Within ML-r2SCAN+rVV10, F and N on each other's sites in TaPNF7 (space group #1) (charge: 0) is found to have a close anti-site pair energy of 0.65 eV.
BaB2Te2S2 (space group #12) was studied in ML-r2SCAN+rVV10, where its effective mass of holes equals 0.59 m₀.
An interstitial cobalt atom in HoSeBr (space group #59) was studied in an ML model of the study of a defect (r2SCAN+rVV10, against HSE06's band edges) (remark: further charges may be stable), where its formation energy of the defect with the Fermi level at mid-gap, under growth conditions that favour it equals 1.16 eV.
Co and Ge on each other's sites in ZrCo6Ge4 (space group R-3m) (charge: 0) was studied in ML-r2SCAN meta-GGA, where its close anti-site pair energy equals 1.55 eV.
Ti3Nb2O9 (space group #15) was studied in ML-r2SCAN+U and HSE06, where its εs equals 34.0.
Sm6Ni4B4C3N3 (space group P3m1) was studied in ML-r2SCAN meta-GGA, where its G-modulus equals 89 GPa.
Within ML-HSE06 hybrid DFT, S on F's site in KAsF6 (space group R-3m) (remark: further charges may be stable) is found to have a charge-state transition level (0/-) referenced to the VBM of 5.87 eV.
Ho3Si6Ir4Rh2 (space group #139) was studied in ML-r2SCAN meta-GGA, where its bulk elastic modulus equals 180 GPa.
Ir3Ag4 (space group #71) was studied in ML-r2SCAN meta-GGA, where its plasma energy ħω_p equals 5.12 eV.
Within ML-r2SCAN+rVV10, RaCeN2 (space group #194) is found to have a direction-averaged phonon thermal conductivity of the isotopically pure crystal at 300 K from the Boltzmann transport equation with r2SCAN of 3.5 W m⁻¹ K⁻¹.
Within ML-r2SCAN meta-GGA, La2Pd5P2 (space group #155) is found to have a plasma energy ħω_p of 2.15 eV.
amorphous lanthanum silicon boron oxynitride (Si/(La+Si+B) = 0.3, B/(La+Si+B) = 0.07, N/(N+O) = 0.27) was studied in ML-r2SCAN+rVV10 (remark: a learned potential made the glass), where its ρ equals 5.35 g cm⁻³.
Within ML-r2SCAN+rVV10, amorphous silicon aluminum oxynitride (Al/(Si+Al) = 0.18, N/(N+O) = 0.43) (remark: a learned potential made the glass) is found to have an energy of formation from the elements of -2.08 eV/atom.
Within ML-r2SCAN+rVV10, monolayer PtSe2 on TiTe2 is found to have an unrelaxed W_sep of 0.28 J/m^2.
Yttrium substituting for silicon in SiC (space group #186) was studied in ML-r2SCAN with HSE06 band edges (remark: further charges may be stable), where its charge-state transition level (0/-) referenced to the VBM equals 0.70 eV.
Ba3MgNb2O9 (01-11) [P-3m1] with a BaO (100) [Fm-3m] overlayer, fit 3 was studied in ML-r2SCAN+rVV10 with HSE06 band edges, where its VBO (BaO − Ba3MgNb2O9) equals 0.78 eV.
Al15SbTe8S32 (space group I-4) was studied in ML-r2SCAN meta-GGA, where its estimated energy gap equals 1.27 eV.
The (01-12) surface of FeF3 (space group R-3) (from the bulk band edges) was studied in ML-r2SCAN+U+rVV10, where its E_vac − E_VBM equals 10.85 eV.
Within ML-r2SCAN+rVV10, Ag3AlCo8 (space group #21) is found to have an E_f of 0.13 eV/atom.
Aluminum substituting for carbon in B4C (space group #166) was studied in ML-r2SCAN with HSE06 band edges (remark: further charges may be stable), where its charge-state transition level (+/0) referenced to the VBM equals 1.15 eV.
An interstitial hydrogen atom in Fr2Na8Al3Sb7 (space group #9) was studied in an ML model of the study of a defect (r2SCAN, against HSE06's band edges) (remark: further charges may be stable), where its formation energy of the defect with the Fermi level at mid-gap, under growth conditions that favour it equals 1.09 eV.
Within ML-r2SCAN meta-GGA, the (201) surface of GaSbO4 (space group P-421m) (from the bulk band edges) is found to have an E_vac − E_VBM of 7.92 eV.
Within ML-r2SCAN+rVV10 with HSE06 band edges, Ba2In2O5 (100) [Ima2] with a HgI2 (001) [P42/nmc] overlayer is found to have a VBO (HgI2 − Ba2In2O5) of -0.66 eV.
Within ML-r2SCAN meta-GGA, the (100) surface of KVO2(HPO4) (space group #2) is found to have an E_vac − E_VBM of 6.78 eV.
Pnma SrCO3(101) on I-4 Cu2ZnSnS4(100) was studied in ML-r2SCAN+rVV10 (remark: this method failed a lab check), where its work of separation equals 0.33 J/m^2.
The (0001) surface of MgZrO3 (space group R-3) was studied in an ML model of the study of adsorption in HSE06 (starting from r2SCAN's structures), where its hydrogen adsorption energy calculated with the HSE06 hybrid functional equals 2.00 eV.
Within ML-r2SCAN+U, LaY15Mo16O48 (space group Cm) is found to have a G-modulus of 69 GPa.
K9Na3Lu4F24 (space group #221) was studied in ML-GW (G₀W₀@r2SCAN), where its estimated energy gap equals 10.19 eV.
amorphous Co51Al21P28 was studied in ML-r2SCAN meta-GGA (remark: a learned potential made the glass; the modulus is about 15% above a fully relaxed glass's), where its Young's modulus equals 176 GPa.
Sr4P3H4N9 (space group #15) (for T = 300 K) was studied in ML-r2SCAN meta-GGA, where its isotope-pure lattice thermal conductivity (LTC) equals 2.28 W m⁻¹ K⁻¹.
An interstitial hydrogen atom in Ca6Sn2O (space group #225) was studied in an ML model of the study of a defect (r2SCAN, against HSE06's band edges) (remark: further charges may be stable), where its formation energy of the defect with the Fermi level at mid-gap, under growth conditions that favour it equals 0.32 eV.
C19H14ClP (space group #2) was studied in ML-r2SCAN+rVV10, where its estimated energy gap equals 3.20 eV.